Values estimated by a neural network for known or invented materials (not first-principles results).

Rb2KAsBr6 (I4/m) by ML-r2SCAN+rVV10 => electron band mass 0.84 m0
ordered Cs0.875Li0.125Pb (C2/c) by ML-r2SCAN+rVV10 => electron band mass 0.61 m0
SrCa2MnBr8 (P2/m) by ML-r2SCAN+U+rVV10 => electron band mass 3.0 m0
BaDy2CoO5 (Pnma) by ML-r2SCAN+U => electron band mass 4.8 m0
C18Cl26F12HgN2P2S2 (P-1) by ML-r2SCAN+rVV10 => electron band mass 11.7 m0
HgSb2F12 (P-1) by ML-r2SCAN+rVV10 => electron band mass 0.71 m0
CaCTi2O6 (C2/c) by ML-r2SCAN => electron band mass 5.4 m0
RbZnBr3 (Cmc21) by ML-r2SCAN+rVV10 => electron band mass 0.37 m0
MgLa2S(SH)6 (P42/n) by ML-r2SCAN => electron band mass 1.47 m0
La2BiH3 (C2/m) by ML-r2SCAN => electron band mass 0.54 m0
Cu2HF3 (P-1) by ML-r2SCAN => electron band mass 8.2 m0
Ca2Y2GeO7 (P21) by ML-r2SCAN => electron band mass 0.55 m0
Ca2Hg2PoO6 (C2/m) by ML-r2SCAN => electron band mass 0.87 m0
C9H3N3 (P21) by ML-r2SCAN, without spin-orbit coupling, over all directions => electron band mass 3.5 m0
BiPSe2Cl18 (Ima2) by ML-r2SCAN+rVV10 => electron band mass 5.4 m0
CuZnAs2O7 (P21/c) by ML-r2SCAN => electron band mass 16.5 m0
Sr2AlSbTe5 (Cmc21) by ML-r2SCAN+rVV10 => electron band mass 0.37 m0
MgMnIn2O6 (P-1) by ML-r2SCAN+U => electron band mass 2.31 m0
SrB4N5H (P21/c) by ML-r2SCAN => electron band mass 0.82 m0
Ac2TiMoO8 (I-4) by ML-r2SCAN => electron band mass 4.8 m0
ordered Sr0.5Ca0.5TiO3 (Imm2) by ML-r2SCAN => electron band mass 0.89 m0
CsScO(CN2) (P4/nmm) by ML-r2SCAN+rVV10 => electron band mass 1.00 m0
YNaOS (Pcca) by ML-r2SCAN => electron band mass 0.83 m0
RaAgInF6 (P312) by ML-r2SCAN => electron band mass 0.56 m0